ML estimates for real and hypothetical materials (not first-principles results)

ML-r2SCAN with HSE06 band edges run on OsSi2P4 (space group Pc, monoclinic), sulfur-for-phosphorus substitution, under the most favorable growth conditions for the defect (remark: further charges may be stable) finished: E_form (EF at midgap) = 0.64 eV
ML-r2SCAN+rVV10 with HSE06 band edges run on AgZn2AlSe4 (space group I-42m, tetragonal), zinc antisite on the silver site, under the most favorable growth conditions for the defect (remark: further charges may be stable) finished: E_form (EF at midgap) = 0.29 eV
an ML model of the study of a defect (r2SCAN, against HSE06's band edges) run on YSc3O6 (space group P21/m, monoclinic), interstitial hydrogen (remark: further charges may be stable) finished: mid-gap defect formation energy in the most favourable chemical-potential limit = 0.54 eV
ML-r2SCAN+rVV10 with HSE06 band edges run on Sb4Te9As6S6 (space group P-1, triclinic), interstitial hydrogen, under the most favorable growth conditions for the defect (remark: further charges may be stable) finished: E_form (EF at midgap) = 1.07 eV
ML-r2SCAN with HSE06 band edges run on MgGa2SiAs4 (space group I-42m, tetragonal), zinc-for-gallium substitution, under the most favorable growth conditions for the defect (remark: further charges may be stable) finished: E_form (EF at midgap) = 0.09 eV
ML-r2SCAN with HSE06 band edges run on Ca5P8 (space group C2/m, monoclinic), interstitial copper, under the most favorable growth conditions for the defect (remark: further charges may be stable) finished: E_form (EF at midgap) = 1.03 eV
ML-r2SCAN with HSE06 band edges run on calcium metagermanate (CaGeO3) (space group P212121, orthorhombic), nitrogen-for-oxygen substitution, under the most favorable growth conditions for the defect (remark: further charges may be stable) finished: E_form (EF at midgap) = 2.68 eV
ML-r2SCAN+rVV10 with HSE06 band edges run on Sr2ScUZnS7 (space group R3m, rhombohedral), scandium antisite on the strontium site, under the most favorable growth conditions for the defect (remark: further charges may be stable) finished: E_form (EF at midgap) = 0.81 eV
an ML model of the study of a defect (r2SCAN+rVV10, against HSE06's band edges) run on ordered Hf0.5Zr0.5NI0.5Br0.5 (space group P2, monoclinic), boron-for-nitrogen substitution (remark: further charges may be stable) finished: mid-gap defect formation energy in the most favourable chemical-potential limit = 3.31 eV
an ML model of the study of a defect (r2SCAN, against HSE06's band edges) run on BaSn3O4 (space group P-62c, hexagonal), interstitial hydrogen (remark: further charges may be stable) finished: mid-gap defect formation energy in the most favourable chemical-potential limit = 1.34 eV
an ML model of the study of a defect (r2SCAN+rVV10, against HSE06's band edges) run on PdGeS3 (space group C2/m, monoclinic), arsenic-for-germanium substitution (remark: further charges may be stable) finished: mid-gap defect formation energy in the most favourable chemical-potential limit = 0.99 eV
ML-r2SCAN+rVV10 with HSE06 band edges run on NbVP2S6 (space group C2), F on S's site, in the growth that favours it most (remark: further charges may be stable) finished: E_form (EF at midgap) = 1.08 eV